Machine-learning estimates, not calculations

Task: estimate the surrogate r²SCAN+rVV10 result for P63/mmc Os(0001) on Pa-3 PdSb2(111).
Answer: work of separation 2.96 J/m²

Task: estimate the surrogate r²SCAN+rVV10 result for Cmcm Nb2B3(010) covered by Pnma dicobalt silicide (101).
Answer: work of separation 4.98 J/m²

Task: estimate the surrogate r²SCAN+rVV10 result for Fm-3m chromium nitride (100) covered by Fddd SrN6(001).
Answer: work of separation 0.83 J/m²

Task: estimate the surrogate r²SCAN+rVV10 result for platinum silicide (210) covered by cobalt(0001) (remark: this method has passed no lab check, and failed one on pairs that react).
Answer: work of separation 2.89 J/m²

Q: What does surrogate r²SCAN+rVV10 give for Fm-3m iridium(100) covered by Fddd titanium disilicide (111)?
A: The work of separation is 5.09 J/m².

Q: What does surrogate r²SCAN+rVV10 give for Pm-3m TaIr3(100) covered by P4/mmm titanium aluminide (110)?
A: The work of separation is 6.56 J/m².

Task: estimate the surrogate r²SCAN+rVV10 result for Fm-3m silver(100) covered by P-6m2 molybdenum monocarbide (11-20).
Answer: work of separation 2.59 J/m²

Task: estimate the surrogate r²SCAN+rVV10 result for R-3c LaCuO3(01-12) covered by Pm-3m ScRh3(100).
Answer: work of separation 6.02 J/m²